Estimated by a model fitted to DFT

Crystal; Method; Remark; Work of separation W_sep [J/m2]
Pm-3m MgAg(111) on Pbcn W2C(010); ML-r2SCAN+rVV10; -; 3.1
niobium arsenide (001) [I4₁md]/PaAs (100) [Fm3̄m]; ML-r2SCAN+rVV10; -; 3.41
Pt₂B (0001) [P6₃/mmc]/RbO (011) [Immm]; ML-r2SCAN+rVV10; this method failed a lab check: work of separation; 0.81
copper(I) iodide (101̄0) [P6₃mc]/alumina (0001) [R3̄c]; ML-r2SCAN+rVV10; -; 0.56